| Crystal | Method | Remark | Result |
|---|---|---|---|
| β-Al1.25In0.25Ga0.5O3/β-AlInxGa1−xO3 (x = 0.25) heterojunction, coherently strained to (010)-oriented β-Al0.5In0.25Ga1.25O3 | an ML model of a dielectric-dependent hybrid+SOC | this method failed a lab check | VBO (β-Al1.25In0.25Ga0.5O3 − β-AlIn0.25Ga0.75O3) -0.06 eV |
| CaxPb1−xZrO3 (x = 0.5)/PbZrxTi1−xO3 (x = 0.25) heterojunction, coherently strained to (001)-oriented La0.5Bi0.5In0.5Lu0.5O3 | an ML model of a dielectric-dependent hybrid+SOC | this method failed a lab check | VBO (Ca0.5Pb0.5ZrO3 − PbZr0.25Ti0.75O3) 0.01 eV |
| SrGeO3/Ca0.5Pb0.5Hf0.5Ge0.5O3 heterojunction, coherently strained to (001)-oriented SrZrO3 | an ML model of a dielectric-dependent hybrid+SOC | this method failed a lab check | VBO (SrGeO3 − Ca0.5Pb0.5Hf0.5Ge0.5O3) -0.60 eV |
| NaTaxSb1−xO3 (x = 0.25)/NaSbO3 heterojunction, coherently strained to (001)-oriented Sr0.5Pb0.5TiO3 | an ML model of a dielectric-dependent hybrid+SOC | this method failed a lab check | VBO (NaTa0.25Sb0.75O3 − NaSbO3) 0.08 eV |
| β-Al1.5In0.25Ga0.25O3/β-Al0.25In0.25Ga1.5O3 heterojunction, coherently strained to (010)-oriented β-Ga2O3 | an ML model of a dielectric-dependent hybrid+SOC | this method failed a lab check | VBO (β-Al1.5In0.25Ga0.25O3 − β-Al0.25In0.25Ga1.5O3) -0.20 eV |
| SrGeO3/LaInO3 on PrScO3(001) | an ML model of a dielectric-dependent hybrid+SOC | this method failed a lab check | VBO (SrGeO3 − LaInO3) 0.01 eV |
| YScO3/NaNbO3 heterojunction, coherently strained to (001)-oriented YScO3 | an ML model of a dielectric-dependent hybrid+SOC | this method failed a lab check | VBO (YScO3 − NaNbO3) -0.06 eV |
| β-Al1.25In0.5Ga0.25O3/β-(AlxGa1−x)2O3 (x = 0.375) heterojunction, coherently strained to (−201)-oriented β-Al0.5In0.5GaO3 | an ML model of a dielectric-dependent hybrid+SOC | this method failed a lab check | VBO (β-Al1.25In0.5Ga0.25O3 − β-Al0.75Ga1.25O3) 0.05 eV |